{"compound": "orthorhombic KCaF3", "space_group": "No. 62", "system": "H interstitial defect (H_{i}), in the growth limit that most favours this defect", "method": "ML-r2SCAN with HSE06 band edges", "remark": "further charges may be stable", "E_f(q = 0, E_F = E_VBM) [eV]": 3.3}
{"compound": "Ca2Ni3Zn", "space_group": "P63/mmc", "method": "ML-r2SCAN", "elastic stiffness constant C12 [GPa]": 60}
{"compound": "Tl5As3S3", "space_group": "No. 25", "method": "ML-r2SCAN", "crystallographic density D_x [g/cm^3]": 6.9}
{"compound": "Ni3Bi2As4Se10S5", "space_group": "No. 15", "method": "ML-r2SCAN+rVV10", "K/G": 1.8}
{"compound": "intermetallic HfTa3Mn2", "space_group": "No. 42", "method": "ML-r2SCAN", "binding energy per atom relative to free atoms (SOC included) [eV atom⁻¹]": 5.9}
{"compound": "RbBiGeO4", "space_group": "No. 5", "method": "ML-r2SCAN", "hole effective mass along c [m₀]": 3}
{"compound": "cobalt silver silicide (Co2AgSi4)", "space_group": "No. 166", "method": "ML-r2SCAN", "visible light transmittance of a 10 nm film [%]": 38}
{"compound": "sodium cerium plutonium selenide (Na4CePu3Se8)", "space_group": "No. 166", "method": "ML-r2SCAN shifted to the HSE06 gap", "Δn at 589 nm": 0.3}
{"compound": "thallium iridium fluoride (TlIrF6)", "space_group": "No. 148", "system": "300 K", "method": "ML-r2SCAN", "phonon thermal conductivity for a grain size of 100 nm [W/m·K]": 0.8}
{"compound": "lead ruthenium sulfide (Pb7Ru2S2)", "space_group": "No. 44", "method": "ML-r2SCAN", "volume scaling exponent of the magnetic moment": 3.4}
{"compound": "intermetallic Sc3CuGa2", "space_group": "No. 63", "method": "ML-r2SCAN", "elastic stiffness constant C66 [GPa]": 57}
{"compound": "intermetallic Y2ScMgPt", "space_group": "No. 123", "method": "ML-r2SCAN", "average sound speed v_avg [km/s]": 2.4}